These calculated values have been blurred a little, so none is exact

With approximate r2SCAN, we obtain for mobile interstitial B, q = +3 in ZnO [P63mc] (wurtzite) a migration enthalpy (within the (0 0 1) plane) of 1.51 eV.
With approximate r2SCAN, we obtain for F interstitial carrying total charge -1 in bulk 2H-WS2 (remark: r2SCAN's barrier changed by -0.12 eV from the smaller supercell to the larger, so it may not be converged in the cell's size) an energy barrier for diffusion (excluding formation) (within the (0 0 1) plane) of 1.11 eV.
Calculations on diffusing C interstitials in Pt (fcc) with approximate r2SCAN yield a migration barrier (in all three dimensions) of 1.65 eV.
With approximate r2SCAN, we obtain for Zn on interstitial sites in the +2 charge state in C [Fd-3m] (diamond-cubic) a migration barrier (in all three dimensions) of 0.9 eV.
With approximate HSE06, we obtain for Mg migration by the interstitial mechanism in CdTe [F-43m] (zinc-blende, charge +2) a kinetic barrier to long-range diffusion (in all three dimensions) of 0.75 eV.
With approximate r2SCAN, we obtain for Co in interstitial configuration in charge state +1 in YOF [R-3m] (rhombohedral, unpaired electrons: 2) (remark: In r2SCAN the search met a form with two or more host atoms on other elements' sites, 1.6 eV under the path's top) a migration barrier (within the (0 0 1) plane) of 2.3 eV.
With approximate r2SCAN, we obtain for interstitial molybdenum diffusion in Cu2O [Pn-3m] (cuprite, charge +2) (remark: The search reached its limit of time before it had tried every likely hop, so a lower path is likelier than usual) a migration barrier (in all three dimensions) of 1.17 eV.
With approximate HSE06, we obtain for interstitial He atoms, q = 0 in LaAlO3 [R-3c] (rhombohedral) a migration barrier (in all three dimensions) of 0.98 eV.
Calculations on diffusing Fe interstitials in charge state 0 in orthorhombic Si2N2O (unpaired electrons: 2) with approximate r2SCAN yield a migration energy (along [0 0 1]) of 0.17 eV.
With approximate r2SCAN, we obtain for the Sb interstitial carrying total charge +3 in SnO2 [P42/mnm] (rutile) a kinetic barrier to long-range diffusion (along [1 -1 0]) of 1.31 eV.
Calculations on the Zr_W-V_W pair in W [Im-3m] (bcc) with approximate r2SCAN yield a hopping barrier for long-range diffusion (in all three dimensions) of 1.86 eV.
With approximate HSE06, we obtain for migration of interstitial helium in AlAs [F-43m] (zinc-blende, charge 0) a hopping barrier for long-range diffusion (in all three dimensions) of 0.61 eV.